We used a machine-learned model to estimate what the named method would give for every value below; these are not calculations or measurements. Some random noise has been added.

In surrogate r2SCAN+rVV10, the work of separation after relaxation associated with an overlayer of Ru(0001) on OsO2(110) with 0.20 ML of O at the buried interface (remark: this method has passed no lab check, and failed one on pairs that react) is about 2.17 J m⁻².
Within the surrogate HSE06 hybrid DFT approximation, the binding energy for neutral defects (positive means attraction) for the Al(i)–Re(Si) center in zinc-blende SiGe (chemically ordered alloy) takes the value about 2.5 eV.
The surrogate r2SCAN meta-GGA number for the relaxed separation work (lower of the values for leaving the impurity on the film or on the substrate) of TaN-terminated Ta2N(11-21) coated with Mo(110), with 8.8e14 atoms/cm² of F at the boundary (remark: not checked against measurements) is 0.4 J m⁻².
Modelling a single O interstitial at the interface that SiGe(100) forms with a-Ti0.6Zn0.4O1.6 (remark: an idealized interface; a learned potential made the glass) with surrogate r2SCAN meta-GGA, one finds that the interface segregation energy is -0.19 eV.
Result for Mg on a host lattice site at the Mg/Si(110) interface (remark: an idealized interface), surrogate r2SCAN meta-GGA level, minimum segregation energy (interface minus semiconductor interior, at the most favourable site): -2.04 eV.
In this work, the interfacial segregation energy for substitutional Te in the interfacial region of IrGa/Si(111) (remark: an idealized interface) at the surrogate r2SCAN meta-GGA level is about -2.5 eV.
In the surrogate r2SCAN meta-GGA description of Y2C on Si(100) with Se at a site normally held by Si at the interface (remark: an idealized interface), the interfacial segregation energy (energy at the preferred interface site, taking the semiconductor interior as zero) is -2.7 eV.
The entry for an overlayer of Au(111) on PdSi(111) with Cl at 4.5 atoms per nm² at the buried interface (remark: not checked against measurements) records the surrogate r2SCAN meta-GGA work of adhesion (energy per area to part the interface into relaxed surfaces, leaving the impurity where the energy is lower) as 0.3 J m⁻².
Based on surrogate HSE06 hybrid DFT, the binding energy E<sub>b</sub> (neutral pair from neutral constituents, positive = bound) for interstitial Ta next to interstitial Ti in BN (F-43m) is estimated at 3.1 eV.
As for the Ta(110)/YTaO4(010) interface after the addition of 6.5 H atoms per square nanometre (remark: not checked against measurements), the relaxed work of separation (cost per unit area of detaching the film, with the impurity on the more favourable face) with surrogate r2SCAN meta-GGA comes out at about 0.6 J m⁻².
The binding energy (cost of moving the two defects far apart, all species neutral) that surrogate HSE06 hybrid DFT assigns to one Pt atom adsorbed on the sheet and an added B atom on top of the layer in adjacent positions in the 1L-WSe2 lattice is about 1.0 eV.
We consider an interstitial Fe atom at the boundary between Si(110) and a film of ZrB12 (relaxed from COD 8100741) (remark: an idealized interface), for which the surrogate r2SCAN meta-GGA interfacial dopant segregation energy is about -2.0 eV.
The short answer is that the surrogate r2SCAN meta-GGA relaxed work of separation (impurity left on the energetically preferred surface) for Sb(0001) on NaCl(001) with an amount of C equivalent to 1.14 ML between them (remark: not checked against measurements) is 0.1 J m⁻².
Method: surrogate HSE06 hybrid DFT; property: pairing energy (positive = bound) for neutral defects; structure: interstitial Nb next to interstitial Ti in cubic Sc2O3 (Ia-3); value: 0.7 eV.
At the surrogate HSE06 hybrid DFT level, the attachment energy (one extra neutral interstitial joining a neutral cluster, positive if bound) for one Ta atom in an interstitial position held at a dopant-vacancy complex of composition B2V in Ge (germanium) is 5.2 eV.
